Surrogate-model predictions

diamond cubic Si [Fd-3m], complex of a Bi_Si substitution and a K atom at an interstitial site; ML-HSE06 (remark: shallow levels aren't counted); +2/0 level below the conduction band minimum 0.23 eV
crystalline InGaZnO4, with Ga and Zn ordered in rows, Zn occupying one Ga site as a nearest neighbour of a single La atom replacing Ga; ML-predicted HSE06 (remark: shallow levels aren't counted); +2/+1 level below the conduction band minimum 2.97 eV
cubic BAs, nearest-neighbour pair of the O-on-As substitution and substitutional Ga on the B site; ML-estimated HSE06 (remark: shallow levels aren't counted); transition level below conduction band (+1/0) 1.21 eV
rock-salt MgO, substitutional Sc on the Mg site and Zr at a site normally held by Mg side by side; ML-predicted HSE06 (remark: shallow levels aren't counted); energy of the 0/-1 transition below the conduction band bottom 0.13 eV
Hf0.5Zr0.5O2 in hafnia's polar orthorhombic form, with Hf and Zr in alternate (001) planes, nitrogen atom at an interstitial site beside yttrium at a hafnium site; ML-HSE06 (remark: shallow levels aren't counted); +1/0 level below the conduction band minimum 3.47 eV
hafnium silicate (HfSiO4) [I41/amd, No. 141], interstitial vanadium atom adjacent to a Si-on-Hf antisite defect; ML-HSE06 (remark: shallow levels aren't counted); E_c − ε(0/−) 2.31 eV
wurtzite AlN [P63mc], empty N lattice site in the first coordination shell of Nb substituting for Al; ML-estimated HSE06 (remark: shallow levels aren't counted); E_C − ε(0/-1) 1.39 eV
monoclinic HfO2, B on Hf's site next to La on Hf's site; surrogate HSE06 (remark: shallow levels aren't counted); ε(-1/-2) measured down from the conduction band edge 4.1 eV
wurtzite BeO, Cr interstitial paired with a H_i interstitial; ML-estimated HSE06 (remark: shallow levels aren't counted); energy of the +3/+2 transition below the conduction band bottom 6.65 eV
β-Ga2O3, 1NN complex of the Se-on-O substitution with P occupying one Ga site; estimated HSE06 (remark: shallow levels aren't counted); E_C − ε(+6/+4) 3.84 eV
2H-WSe2, nearest-neighbor pair of a V_Se vacancy and Mn substituting for W; ML-HSE06 (remark: shallow levels aren't counted); +1/0 level below the conduction band minimum 1.2 eV
4H-SiC, carbon-site aluminum complexed with silicon-site vanadium; estimated HSE (remark: shallow levels aren't counted); transition level below conduction band (+3/+2) 3.14 eV